Values estimated by a neural network for materials that may not exist (not simulated directly)

ML-HSE run on AsBrClH₉O₄S₇ (space group P-1) finished: predicted energy gap = 3.3 eV
ML-HSEsol run on MgRbSe₃ (space group P6₃/mmc) finished: predicted energy gap = 0.6 eV
ML-HSE run on GaO₁₄Sc₈Tl (space group Cm) finished: predicted energy gap = 4.4 eV
ML-HSE run on ordered Ba₂Si₀.₄Sn₀.₆GeSe₅ (space group P321) finished: predicted energy gap = 1.9 eV
ML-HSE run on F₆MgSi (space group R-3) finished: predicted energy gap = 10.3 eV
ML-DD-r2SCANH run on LiO₄PRb₂ (space group P-1) finished: predicted energy gap = 8.9 eV
ML-HSE run on NH₄CH₂O₂N (space group R32) finished: predicted energy gap = 6.5 eV
ML-HSE run on Na2Ti2AlBO8 (space group P21/m) finished: predicted energy gap = 4.6 eV
ML-HSE run on BInS₃ (space group P1) finished: predicted energy gap = 2.7 eV
ML-HSE run on AgZnInF6 (space group P-31c) finished: predicted energy gap = 3.6 eV
ML-HSE run on CdInPSe (space group R3m) finished: predicted energy gap = 1.4 eV
ML-HSE run on O₆TiTl₈ (space group R-3) finished: predicted energy gap = 1.6 eV